A fitted model's guesses for materials that may not exist (not calculations)

With ML-r2SCAN meta-GGA, we obtain for ordered Hf₀.₂Ti₀.₈Ta (P4/mmm, #123) a wavelength at the reflectance minimum of 504 nm.